Machine-learning estimates for possibly hypothetical materials (not simulated directly).

cadmium cobalt oxide (CdCo3O4) [P3m1]
functional: ML-DFT (r2SCAN)
mean lattice thermal conductivity with one isotope of each element at 300 K by the Boltzmann equation in r2SCAN: 14.1 W/(m K)

monolayer SnS/ZrSiSe interface
functional: ML-r²SCAN+rVV10 with HSE06 band edges
remark: this method failed a lab check
electron barrier: 1.71 eV

Na3GaF6 [Pna21]
functional: ML-hybrid DFT (HSE06)
electronic permittivity: 1.89

a-Si0.81Ta0.19OxNy (N/(N+O) = 0.05)
functional: ML-DFT (r2SCAN)
remark: a learned potential made the glass
predicted gap with tail states: 3.28 eV

a-MgO-Nb2O5-HfO2 (20.5 mol% Nb2O5 and 12 mol% HfO2, balance MgO)
functional: ML-r²SCAN+rVV10
remark: a learned potential made the glass
density: 4.75 g/cm³

double-layer CuSe
functional: ML-r²SCAN+rVV10
remark: this method failed a lab check
work of separation: 0.374 J/m²

lutetium niobium oxide (LuNbO4) [I41/a]
functional: ML-DFT (r2SCAN)
mean lattice thermal conductivity with one isotope of each element at 300 K by the Boltzmann equation in r2SCAN: 4.1 W/(m K)

Mn3Sb8Pd28W [P-62m]
functional: ML-r²SCAN, quasi-harmonic to first order
mean linear thermal expansion at 300 K by r2SCAN: 13.8 10⁻⁶/K

manganese platinum bromide (MnPtBr6) [P-31m]
functional: ML-hybrid DFT (HSE06)
predicted band gap: 2.21 eV

Ga2Te2Sb2O9 [Pbam]
functional: ML-DFT (r2SCAN)
static dielectric constant: 14.9

monolayer arsenene/ZrTe2 interface
functional: ML-r²SCAN+rVV10 with HSE06 band edges
remark: this method failed a lab check
electron barrier: 1.35 eV

crystalline Au3Ta/a-Al2O3 gate stack, interfacial oxygen 4.5 nm⁻²
functional: ML-DFT (r2SCAN)
remark: a learned potential made the glass; this method failed a lab check
effective work function: 5.32 eV

intermetallic Sr2Ag3Al4Zn [P-4m2]
functional: ML-DFT (r2SCAN)
plasma frequency: 5.30 eV

MgZn3S4 [Pmc21], (010) surface
functional: ML-DFT (r2SCAN)
surface energy: 0.49 J/m2

monolayer SnO/Cu(111) interface
functional: ML-r²SCAN+rVV10
unrelaxed work of separation: 1.25 J/m²

a-TiO2-Bi2O3-La2O3-SiO2 (21 mol% Bi2O3, 18.9 mol% La2O3 and 15.4 mol% SiO2, balance TiO2)
functional: ML-DFT (r2SCAN)
remark: a learned potential made the glass
static dielectric constant: 23.2

cesium thallium cerium fluoride (CsTlCeF6) [P312]
functional: ML-DFT (r2SCAN)
mean electron effective mass: 48 m_e

amorphous Sn79Ca21 oxynitride with 59% N
functional: ML-r²SCAN+rVV10
remark: a learned potential made the glass
density: 5.77 g/cm³

Sn3Ir on amorphous Al2O3
functional: ML-DFT (r2SCAN)
remark: a learned potential made the glass
unrelaxed work of separation: 0.38 J/m²

sodium uranium tin sulfide (Na2USn2S6) [C2/m], (010) surface
functional: ML-r²SCAN+rVV10
surface energy: 0.34 J/m2

amorphous As63Se37
functional: ML-DFT (r2SCAN)
remark: a learned potential made the glass
static dielectric constant: 12.5

hafnium selenide (HfSe5) [Cm]
functional: ML-r²SCAN+rVV10
hole mass: 0.47 m_e

AuIn2 on 6H-SiC(0001)
functional: ML-r²SCAN with HSE06 band edges
remark: this method failed a lab check
electron barrier: 1.12 eV

barium rhodium oxide (Ba3Rh2O9) [P63/mmc], (10-11) surface
functional: ML-DFT (r2SCAN)
ionization energy: 4.93 eV